Estimates, from a fitted model

For each compound: ML-estimated static dielectric constant; ML-estimated Debye temperature θ_D [K]; ML-estimated bulk modulus [GPa]; ML-estimated heat conductivity [W m⁻¹ K⁻¹]
RbTi2BiO6: 94 378 87 1.6
Sr3SmTa3O12: 28.3 397 130 1.2
Be0.05Ba0.95O: 46.1 280 75 1.5
La2SrPbO6: 21.1 344 116 1.9
IrF2: 6.4 250 131 18
Eu2ScTaO7: 25.8 435 164 2.4
La2CoGaO6: 22.0 445 175 3.6
CuIn0.1Al0.9Se2: 8.6 269 71 2.4
Ta0.54Hf0.46N0.5O1.5: 29.6 444 228 3.4
NdAsPb4O8: 26.6 221 52 0.9
Eu2ZnPdO6: 18.0 359 171 3.7
Y2MnZnO6: 18.0 475 180 2.5
HW2Se2Cl9: 6.1 139 12.0 1.2
OsMnTeO6: 14.0 291 69 2.4
H1.884Ni0.0307Co0.0077O: 5.1 422 20.7 2.8
K2V2CuO7: 8.4 321 41.2 2.1
Te0.12Se0.88: 14.1 159 16.5 1.1
Li2CaV4O12: 8.9 422 49.5 2.2
Ba0.74Sr0.26TiO3: 495 433 130 3.3
Sr3SbBiO3: 18.2 233 50.0 1.4
Yb2RbNbO6: 21.6 384 119 2.8
MnAgC5O5: 5.2 274 35.0 2.2
NbScGe2O6: 19.3 396 84 3.1
PbTi0.46Hf0.54O3: 350 293 102 1.8